Estimates, from a fitted model

For each compound: ML-estimated high-frequency dielectric constant; ML-estimated coefficient of thermal conductivity [W/(m K)]; ML-estimated band gap [eV]; ML-estimated volume per atom [Å³/atom]
Ba2CaAs2, 7.5, 1.1, 1.4, 34.4
Rb0.98Cs0.02Br, 2.31, 2.3, 7.0, 41.0
palladium monochloride, 6.9, 5.7, 1.5, 20.4
Cu0.8Zn0.2Cr2S4, 9.7, 2.5, 1.1, 17.32
cadmium metaniobate, 5.0, 2.7, 3.7, 12.17
La2S3O9, 3.15, 2.3, 5.9, 14.40
LaTlTe2, 8.9, 0.9, 1.3, 36.6
NiSe0.96S0.04, 15.7, 7.0, 0.16, 15.70